Output of a DFT surrogate

Calculations on monoclinic yttrium orthovanadate (No. 13) with ML-HSE06 yield an ion-clamped dielectric constant of 4.7.

Calculations on NiMo2O6 (Pbcn) with ML-HSE06 yield a predicted E_g of 1.6 eV.

With ML-r2SCAN+rVV10, we obtain for bilayer B2S2O9 (remark: this method failed a lab check) a work of separation of 0.24 J/m2.

With ML-PBEsol, we obtain for cubic La3NiC (No. 221) a ρ(300 K) of 93 μΩ cm.

With ML-r2SCAN, we obtain for monoclinic Tm6Zn5TeCl12O11 (No. 5) an ion-clamped dielectric constant of 3.6.

Calculations on crystalline SbWN2 on an a-Al2O3 substrate with ML-r2SCAN (remark: a learned potential made the glass) yield a work per unit area to separate the interface without relaxation of 1.0 J/m2.

Calculations on cubic HfNiCuIn(110) surface (No. 216) with ML-r2SCAN yield an E_ad of H using r²SCAN of -0.9 eV.

Calculations on Cr_Si in monoclinic Ca4Al2Si2O11 (No. 5) with ML-HSE06 (remark: further charges may be stable) yield a (+/0) defect level above the top of the valence band of 1.4 eV.

Calculations on the interface between RuAl(110) and cubic perovskite-type KMgF3(110) with ML-r2SCAN+rVV10 with HSE06 band edges yield an n-type Schottky barrier height of 3.3 eV.

With ML-r2SCAN+rVV10, we obtain for the interface between In(101) and CrB-type YSi(111) (remark: this method failed a lab check) a work of separation of 1.5 J/m2.

Calculations on orthorhombic Cs2GeTe4 (No. 62) (temperature: 300) with ML-r2SCAN+rVV10 yield a lattice contribution to the thermal conductivity at 300 K (directional average, single isotope per element, r2SCAN + BTE) of 0.4 W/m-K.

With ML-r2SCAN, we obtain for orthorhombic Zr4OsN3 (No. 65) a bulk modulus B of 236 GPa.

Calculations on Nb2AlC on β-Ga2O3(100) with ML-r2SCAN yield an interfacial energy per unit area (γ_int) of -1.3 J/m2.

Calculations on monoclinic MnRh3Sb4 (No. 11) with ML-r2SCAN yield a shear modulus of 51 GPa.

Calculations on Sn2Ge2Se5 (P2/c) with ML-r2SCAN and r2SCAN+rVV10 yield an ε(0) of 35.

Calculations on orthorhombic Li3TlTiS4 (No. 67) with ML-HSE06 yield a predicted E_g of 3.2 eV.

With ML-r2SCAN, we obtain for rhombohedral Zr8B5N3 (No. 166) a ρ(300 K) of 34 μΩ cm.

Calculations on monoclinic AuP2O6 (No. 15) with ML-r2SCAN yield a predicted E_g of 1.2 eV.

Calculations on monoclinic Yb(OH)2Br (No. 11) with ML-HSE06+D3 yield a predicted E_g of 3.2 eV.

With ML-r2SCAN+rVV10, we obtain for amorphous HfSrZrOxNy (Hf:Sr:Zr = 73:18:9, O:N = 83:17) (remark: a learned potential made the glass) a ρ of 8.2 g/cm^3.

Calculations on NbBiMoIn (P4mm) with ML-r2SCAN yield a shear modulus of 27 GPa.

Calculations on tetragonal bismuth copper oxysulfide (No. 129) with ML-HSE06 yield a predicted E_g of 1.4 eV.

Calculations on the Co2Si(001) (Pnma)/Rb2PtS2(011) (Immm) contact with ML-r2SCAN+rVV10 with HSE06 band edges (remark: this method failed a lab check) yield an n-type Schottky barrier height of 0.9 eV.

With ML-r2SCAN, we obtain for orthorhombic MgCdZnO3 (No. 30) a hole effective mass m_h* of 2.1 m_0.

With ML-r2SCAN, we obtain for amorphous W0.76Cu0.14Hf0.1 (remark: a learned potential made the glass) a ρ of 16.6 g/cm^3.

Calculations on rhombohedral ordered AuSb0.5As0.5 (No. 166) with ML-r2SCAN yield a heat of formation of 0.1 eV atom⁻¹.

With ML-r2SCAN, we obtain for monoclinic Ca8GdTaHgO14 (No. 7) a hole effective mass m_h* of 4 m_0.

With ML-r2SCAN, we obtain for Hf3Si2 on GaN(10-10) an interfacial energy per unit area (γ_int) of 0.6 J/m2.

Calculations on monoclinic Na3Ac2BiS6(101) surface (No. 12) with ML-r2SCAN+rVV10 yield a surface formation energy of 0.6 J/m2.

Calculations on cubic ordered Mg0.5Cd0.5(111) surface (No. 221) with ML-r2SCAN yield an electron work function of 3.9 eV.

With ML-r2SCAN with HSE06 band edges, we obtain for the HfCo/CdSe(0001) interface (remark: this method failed a lab check) an n-type Schottky barrier height of -0.5 eV.

With ML-r2SCAN with HSE06 band edges, we obtain for Si_Zn in orthorhombic Cu2ZnSiTe4 (No. 31) (remark: further charges may be stable) a (+/0) defect level above the top of the valence band of 0.3 eV.